ML HfSe2/TaSe2 by ML-r2SCAN+rVV10 → unrelaxed work of separation 0.3 J/m²
a-Ge–Zn–W–Sn–O (23.5 at.% Ge, 6.6 at.% Zn, 2.8 at.% W, 1.7 at.% Sn and 65.4 at.% O) by ML-r2SCAN (remark: a learned potential made the glass) → static dielectric constant 8
CsNbCdCl12 (C2/c, No. 15) by ML-r2SCAN → electronic permittivity by r2SCAN 3.3
Li2SnGeO5 (P4/nmm, No. 129) by ML-HSE06 → electronic permittivity 3.1
CaGdCuS3(131) surface (Cmcm, No. 63) by ML-r2SCAN+rVV10 → surface energy 0.8 J/m²
SrMg3TiN4 (Aea2, No. 41) by ML-HSE06 → electronic permittivity 5.2
Ag3PdBr7 (Cm) by ML-r2SCAN+rVV10 (remark: without LO-TO splitting) → highest zone-center phonon 240 cm⁻¹
RhPd8Zn2 (C2/m, No. 12) by ML-r2SCAN → predicted band gap 0.0 eV
a-Hf–Al–Zr–B–O–N (24 at.% Hf, 10.4 at.% Al, 3.6 at.% Zr, 2 at.% B, 32.4 at.% O and 27.6 at.% N) by ML-r2SCAN+rVV10 (remark: a learned potential made the glass) → density 7.9 g/cm³
AlTaO4 (I41md), interstitial H by ML-DD-RSH-CAM (remark: further charges may be stable) → transition level above valence band (+1/0) 4.6 eV
C4H12O14P2Zn (P-1, No. 2), diffusion of interstitial C, ion charge: 2, path: the easiest by ML-HSE06 on a learned potential's paths → migration barrier 0.8 eV
C11H14N2O3 (P1) by ML-HSE06 → electronic permittivity 2.7
TaV6PtO2 (Pm-3m, No. 221) by ML-r2SCAN → bulk modulus 211 GPa
scandium oxychloride (P4/nmm, No. 129), point defect O_i by ML-r2SCAN with HSE06 band edges (remark: further charges may be stable) → transition level above valence band (+1/0) 1.1 eV
MgSe0.8125S0.1875/Hg0.125Zn0.1875Mg0.6875Se heterostructure on Zn0.6875Cd0.3125Se(110) by ML-HSE06 with spin–orbit coupling (remark: this method failed a lab check) → electron barrier from the first layer into the second -0.6 eV
Zr4CdSn7Se16 (Pbam, No. 55) by ML-r2SCAN → electron effective mass 0.9 electron masses